Estimates only: a machine-learned model predicted what each named method would give, and no value below is a calculation or measurement. Some random noise has been added.

With ML-estimated r2SCAN, the impurity-modified work of separation for the Re(0001)/molybdenum disilicide-type MoSi2(001) stack with C at an areal density of 10.5 nm^-2 between the layers (remark: not checked against measurements) is 2.89 J/m².
Note that the ML-estimated r2SCAN relaxed separation work (lower of the values for leaving the impurity on the film or on the substrate) for a film of RuAl(110) on Mo2C(111) (ζ-Fe2N structure) with a sheet density of 7.5e14 F atoms per cm² at the interface (remark: not checked against measurements) is about 0.9 J/m2.
With exchange and correlation described by ML-estimated r2SCAN, the separation energy per unit area (after relaxation, impurity kept on the side that minimizes the energy) for the Sb(0001)/K2NiF4-type Sr2TiO4(001) stack with 8.3e14 O atoms per square centimetre between the layers (remark: not checked against measurements) is about 0.00 J/m2.
The value we adopt for the ML-estimated r2SCAN film-substrate work of separation (including relaxation, with the impurity remaining on the surface where it is more stable) of the Fe(110)/α-MoB-type MoB(112) junction incorporating Mn at an areal density of 6.9 nm^-2 (remark: not checked against measurements) is 5.6 J/m2.
The predicted work of separation (relaxed separated slabs minus the joined interface, per unit area, with the impurity on its preferred side) for Al(111) on HfC(110) (rock salt structure) with 9.9 Zr atoms per square nanometre between them (remark: this method has passed no lab check, and failed one on pairs that react), using ML-estimated r2SCAN+rVV10, is about 3.50 J/m2.
Note on Au(001)/In2O3(110) (bixbyite structure) with 1.2e15 atoms/cm² of H between film and substrate (remark: not checked against measurements): work of separation after relaxation with ML-estimated r2SCAN is 0.1 J/m².
What does ML-estimated r2SCAN+rVV10 give for the film-substrate work of separation (including relaxation, with the impurity remaining on the surface where it is more stable) of the interface between Pt(111) and La2O3(0001) (A-type sesquioxide structure) containing 5.3 atoms/nm² of S (remark: this method failed a lab check: a work of adhesion's change between two substrates)? 0.6 J/m².
The interfacial work of separation obtained with ML-estimated r2SCAN+rVV10 for Zn(0001) deposited over 12.4 atoms/nm² of Cl on Ti-ended 211 MAX-type Ti2AlC(0001) (remark: this method has passed no lab check, and failed one on pairs that react) is 0.4 J/m².
What does ML-estimated r2SCAN+rVV10 give for the film-substrate work of separation (including relaxation, with the impurity remaining on the surface where it is more stable) of a layer of Ta(110) on a substrate of Ti5Si3(10-10) (Mn5Si3 structure) with an amount of F equivalent to 2/3 ML sandwiched between them (remark: this method has passed no lab check, and failed one on pairs that react)? 1.4 J/m².
Checked the ML-estimated r2SCAN film-substrate work of separation (including relaxation, with the impurity remaining on the surface where it is more stable) for an overlayer of K(110) on Hf-ended aluminium diboride-type HfB2(0001) with Si at 1.17 monolayer coverage at the buried interface (remark: not checked against measurements) and got 1.37 J/m².
Method: ML-estimated r2SCAN; property: separation energy per unit area (after relaxation, impurity kept on the side that minimizes the energy); structure: Cd(0001)/CaO(110) (rock salt structure) with a sheet density of 9.7e14 F atoms per cm² between film and substrate (remark: not checked against measurements); value: 2.3 J/m².
In this work, the interfacial work of separation for the Cr(110)/N-ended Ti3AlN(001) (antiperovskite structure) boundary decorated with 3.0 atoms of Cl per square nanometre (remark: not checked against measurements) at the ML-estimated r2SCAN level is 2.1 J/m².
We report the ML-estimated r2SCAN+rVV10 interfacial work of separation for TaN(110) (rock salt structure) covered first with a sheet density of 8.3e14 N atoms per cm² and then with In(101) (remark: this method has passed no lab check, and failed one on pairs that react) as 0.2 J/m².
For a system consisting of the TiN(001)/TiSi2(111) (C49 structure) interface with C at an areal density of 5.8 nm^-2 (remark: not checked against measurements), the ML-estimated r2SCAN film-substrate work of separation (including relaxation, with the impurity remaining on the surface where it is more stable) is about 0.87 J/m2.
What does ML-estimated r2SCAN+rVV10 give for the relaxed separation work of the Pt(001)/TiSi2(001) (C54 structure) stack with Zr at a coverage of 0.87 ML between the layers (remark: this method has passed no lab check, and failed one on pairs that react)? 4.1 J/m².
